| crystal | symmetry | theory | effective electron mass in the c direction [m₀] |
|---|---|---|---|
| C5H9PO4 | Ibam | ML-r2SCAN+rVV10 | 3.1 |
| Cs3K3Rb5InBr12 | R-3m, rhombohedral | ML-r2SCAN+rVV10 | 0.76 |
| PtCd(NH3)4Cl6 | Cmce, orthorhombic | ML-r2SCAN+rVV10 | 0.98 |
| C12H17ClBi3O6 | Fdd2 | ML-r2SCAN+rVV10 | 4.5 |
| CsAgGeF6 | P312 | ML-r2SCAN meta-GGA | 0.66 |
| KTaF6 | R-3, rhombohedral | ML-r2SCAN meta-GGA | 21.1 |
| Sc2TiO5 | Cmc21, orthorhombic | ML-r2SCAN meta-GGA | 6.3 |
| Ca2V2NiTe2Pb5O20 | P2/m, monoclinic | ML-r2SCAN meta-GGA | 2.74 |
| BaSbS3 | Pnma, orthorhombic | ML-r2SCAN meta-GGA | 1.42 |
| ordered Hg0.5Cd0.5Te | Pmn21, orthorhombic | ML-r2SCAN+rVV10 | 0.049 |
| CdAl4Sb4S | R3m, rhombohedral | ML-r2SCAN meta-GGA | 0.285 |
| K2BaP4O12 | I-4 | ML-r2SCAN meta-GGA | 0.54 |
| Fr2Tl14I2Cl4O5 | P-1 | ML-r2SCAN+rVV10 | 0.80 |
| WSiO3 | Pmma, orthorhombic | ML-r2SCAN+U | 0.78 |
| P5HBrClN3S | P21/c, monoclinic | ML-r2SCAN+rVV10 | 3.3 |
| Ca4PuSbO8 | Cmmm | ML-r2SCAN+U | 2.02 |
| Ba3Ce2Bi2Pb3S12 | R-3c | ML-r2SCAN+rVV10 | 1.55 |
| Mg2MnTaO6 | P1, triclinic | ML-r2SCAN+U | 2.73 |
| Cu20CrO12(AsO4)7 | P1, triclinic | ML-r2SCAN+rVV10 | 4.3 |
| huntite-type TmAl3(BO3)4 | - | ML-r2SCAN meta-GGA | 2.64 |
| Li2Mg3Ge2 | R3m, rhombohedral | ML-r2SCAN meta-GGA | 0.41 |
| ZnGa2PbS5 | P-1 | ML-r2SCAN meta-GGA | 0.70 |
| Ag2BiSbSe4 | Imma, orthorhombic | ML-r2SCAN meta-GGA | 0.282 |
| Sc2HfO5 | Cmc21, orthorhombic | ML-r2SCAN meta-GGA | 1.96 |
| Ag5InF8 | I-4, tetragonal | ML-r2SCAN meta-GGA | 0.47 |
| KYbO2 | R-3m, rhombohedral | ML-r2SCAN meta-GGA | 30 |
| Na3UO4 | P2/c | ML-r2SCAN+U | 7.9 |
| LaBi2O4Cl | P4/mmm, tetragonal | ML-r2SCAN meta-GGA | 0.59 |
| Ba3CuIrO6 | R-3c, rhombohedral | ML-r2SCAN meta-GGA | 5.9 |
| CsSbSe2 | P21/c, monoclinic | ML-r2SCAN meta-GGA | 0.61 |
| C12H10MgO5Mo | C2/c | ML-r2SCAN+rVV10 | 4.9 |
| LiCdInP2 | P-4m2, tetragonal | ML-r2SCAN+rVV10 | 0.129 |